Learned estimates of DFT results (not calculations).

| crystal | space group | theory | result |
|---|---|---|---|
| Ag6ClDyO8 | No. 225 | ML-r²SCAN | R at λ = 450 nm 27.1 % |
| NbSi3 | No. 81 | ML-r²SCAN | cohesive energy (E_coh) 5.32 eV atom⁻¹ |